Neural-network predictions (not calculations)

When Fd-3m Pd13Te3(100) on Fm-3m MgO(100) is calculated with ML-r²SCAN+rVV10 with HSE06 band edges (remark: this method failed a lab check), the electron injection barrier is 3.89 eV.